In place of calculations or measurements, all entries below give a machine-learned model's estimate of what the named method would yield. Some random noise has been added.

Question: For Ag(111) bonded to SiO2(001) (α-cristobalite structure) with 0.20 ML of Cl in between (remark: not checked against measurements), what is the relaxed work of separation in ML-estimated r2SCAN? Answer: 1.2 J/m².
Turning to the defect in germanium made by adding the Hf interstitial to a vacancy with two P on neighbouring lattice sites, the ML-estimated HSE06 incremental binding energy (separate cluster and interstitial minus the combined complex, all neutral) amounts to about 3.23 eV.
Here the work of separation after relaxation for an overlayer of Au(001) on rock salt-type MgO(001) with an amount of Ti equivalent to 1/2 ML at the buried interface (remark: this method failed a lab check: a work of adhesion's change between two substrates) is given by ML-estimated r2SCAN+rVV10 as about 1.3 J/m².
Our ML-estimated HSE06 estimate of the defect-pair binding energy for C (Fd-3m) with Cu occupying one C site sitting right next to Ag occupying one C site (remark: all defects neutral) is 2.66 eV.
Q: What is the ML-estimated HSE06 binding energy (cost of moving the two defects far apart, all species neutral) for Sr substituting for Si adjacent to an interstitial W atom in SiGe, ordered as zinc blende (the real alloy is random)? A: 2.6 eV.
ML-estimated r2SCAN+rVV10 | CuPd(110) on delafossite-type PdCoO2(01-12) with S at a dose of 1.2e15 cm^-2 between them (remark: this method has passed no lab check, and failed one on pairs that react) | interfacial work of separation | 1.1 J/m²
The ML-estimated r2SCAN functional places the segregation energy (dopant energy at the best interface site minus that inside the semiconductor) for the Pt/Si(001) interface with an extra Ru atom between lattice sites (remark: an idealized interface) at -1.7 eV.
The interfacial work of separation (both surfaces relaxed, impurity retained by the one that binds it more strongly) that ML-estimated r2SCAN assigns to the Ru(0001)-on-TiO2(110) (rutile structure) interface carrying F at a coverage of 0.83 ML (remark: not checked against measurements) is 0.0 J/m².
Turning to Ge substituting for Si at the buried interface of Lu-covered Si(001) (remark: an idealized interface), the ML-estimated r2SCAN dopant segregation energy (best interface site relative to the semiconductor interior, negative if the interface is preferred) amounts to -0.1 eV.
In ML-estimated r2SCAN, the impurity-modified work of separation associated with RuAl(110) on YOF(0001) (rhombohedral oxyfluoride structure) with 8.1 atoms/nm² of Cl where the two meet (remark: not checked against measurements) is 0.0 J/m².
Checked the ML-estimated r2SCAN segregation energy per dopant atom for an extra Zn atom between lattice sites in the interfacial region of Bi (arsenic type)/Si(111) (remark: an idealized interface) and got -1.83 eV.
ML-estimated r2SCAN puts the dopant segregation energy (best interface site relative to the semiconductor interior, negative if the interface is preferred) for the WGe2 (MoSi2 type)/Si(110) heterointerface hosting P substituting for Si (remark: an idealized interface) at -0.2 eV.
The ML-estimated r2SCAN+rVV10 relaxed separation work (lower of the values for leaving the impurity on the film or on the substrate) for the Ir(111)/B-ended aluminium diboride-type VB2(0001) interface with 9.3 atoms of Al per square nanometre (remark: this method has passed no lab check, and failed one on pairs that react) is 3.6 J/m².
For Ag(111) on MnP-type NiGe(111) with H at a coverage of 0.55 ML trapped beneath the film (remark: this method has passed no lab check, and failed one on pairs that react), the work of separation (relaxed separated slabs minus the joined interface, per unit area, with the impurity on its preferred side) expected from ML-estimated r2SCAN+rVV10 is 1.36 J/m2.
The table lists the ML-estimated HSE06 pair binding energy (neutral charge states, negative if unbound) for SiGe (F-43m) containing Be on the Ge sublattice and C at a site normally held by Si as nearest neighbours as -0.2 eV.
Note that the ML-estimated r2SCAN solute segregation energy (energy with the dopant at its preferred interface site less that with it in the semiconductor) for the TaSi2 (CrSi2 type)/Ge(110) interface with a single Na interstitial (remark: an idealized interface) is -1.5 eV.
